Every entry in this file is a machine-learned estimate of what the listed functional would return, not a calculated or measured result. Some random noise has been added.

For a defect pair in α-quartz SiO2 with an extra C atom between lattice sites next to a single C atom replacing O, the neutral-pair binding energy at the estimated HSE06 level of theory is about 4.0 eV.
Estimated HSE06 puts the neutral-pair binding energy (positive when the pair is more stable than its separate neutral parts) for the 1NN complex of one Nb atom in an interstitial position with Pd at an interstitial site in tetragonal SrTiO3 at about 1.0 eV.
At the estimated HSE06 level, the binding energy (cost of moving the two defects far apart, all species neutral) for interstitial Al and H at a site normally held by N side by side in AlN (P63mc) is about 1.7 eV.
The estimated HSE06 result for the defect-defect binding energy of Sb occupying one Ga site in the first coordination shell of the Bi-on-Ga substitution in GaAs (F-43m) (remark: all defects neutral) is 0.8 eV.
The value we adopt for the estimated HSE06 association energy (energy released on pairing, with all species neutral) of a pair of adjacent defects in monolayer WSe2 comprising an extra O atom on the monolayer and one F atom in place of a host Se atom is 1.76 eV.
[estimated HSE06] The pair binding energy (neutral charge states, negative if unbound) for the first-neighbour pair formed by the Sr_Zn substitutional defect and the S vacancy in ZnS (F-43m) is about 1.2 eV.
Next is a single Sc interstitial in the first coordination shell of S on the C sublattice in 3C-SiC, where estimated HSE06 puts the neutral-pair binding energy (positive when the pair is more stable than its separate neutral parts) at 0.1 eV.
Turning to a single Ti vacancy as a nearest neighbour of substitutional Pt on the Ti site in TiO2 (I41/amd), the estimated HSE06 binding energy (cost of moving the two defects far apart, all species neutral) amounts to 0.6 eV.
The estimated HSE06 value of the association energy (energy released on pairing, with all species neutral) for the nearest-neighbour configuration of substitutional S on the O site and interstitial Cu in Y2O3 (Ia-3) is about 1.12 eV.
The table lists the estimated HSE06 complex binding energy (sum of the two neutral formation energies minus that of the neutral pair) for an added W atom on top of the layer paired with the Zr_W substitutional defect at nearest-neighbour distance in monolayer WS2 as 1.4 eV.
For the binding energy (separated minus paired, all defects neutral) of a single As atom replacing O next to an extra Au atom between lattice sites in bixbyite Sc2O3, estimated HSE06 yields 1.4 eV.
Our estimated HSE06 estimate of the pair binding strength (energy by which the neutral pair lies below its separate neutral constituents) for the nearest-neighbour configuration of an extra H atom between lattice sites and As at a site normally held by O in SiO2 (P3221) is about 4.0 eV.
When Si substituting for Se adjacent to the H_Se substitutional defect in monolayer MoSe2 (remark: all defects neutral) is treated with estimated HSE06, the pair binding energy is about 1.01 eV.
The neutral binding energy (referenced to the two isolated neutral defects, positive if pairing is favoured) that estimated HSE06 assigns to the Co_Ga substitutional defect paired with an extra Fe atom between lattice sites at nearest-neighbour distance in β-Ga2O3 is about 0.9 eV.
In estimated HSE06, the pairwise binding energy associated with substitutional Au on the Hf site directly beside Li at an interstitial site in HfO2 (P21/c) (remark: all defects neutral) is 4.8 eV.
For an extra H atom between lattice sites in the first coordination shell of H substituting for O in hexagonal La2O3 (remark: all defects neutral), estimated HSE06 gives the defect-defect binding energy as 2.7 eV.
